Machine-learning estimates, not calculations

| Formula | Functional | Remark | Interface separation energy [J m-2] |
|---|---|---|---|
| Ag(100)/PbClF(001) | ML-estimated r²SCAN+rVV10 | this method failed a lab check: work of separation | 0.46 |
| TbPO4(100)/CuInO2(01-12) | ML-estimated r²SCAN+rVV10 | - | 1.26 |